Surrogate-model predictions.

| Formula | Theory | Unrelaxed separation energy per unit area [J/m²] |
|---|---|---|
| monolayer SnSe on ZrSiS | ML-r2SCAN+rVV10 | 0.39 |
| ML PbI2 in contact with Sb(0001) | ML-r2SCAN+rVV10 | 0.19 |
| monolayer WSSe (S side down) on NiSi2(110) | ML-r2SCAN+rVV10 | 0.36 |
| ML TiS3 in contact with Co(0001) | ML-r2SCAN+rVV10 | 2.47 |
| monolayer Bi2Te3 on Pd(110) | ML-r2SCAN+rVV10 | 2.61 |
| ML MoSSe (Se side down) in contact with TaC(100) | ML-r2SCAN+rVV10 | 0.64 |
| monolayer MoSe2 on RuO2(110) | ML-r2SCAN+rVV10 | 0.42 |
| ML BiOI in contact with Tl(10-10) | ML-r2SCAN+rVV10 | 0.32 |